amorphous Ir85Ti9Zr6 oxide by ML-r²SCAN (remark: a learned potential made the glass) => static dielectric constant 15.7
LiCaInN2 (P2_1/c, #14) by ML-r²SCAN (remark: without LO-TO splitting) => top zone-centre optical mode 581 1/cm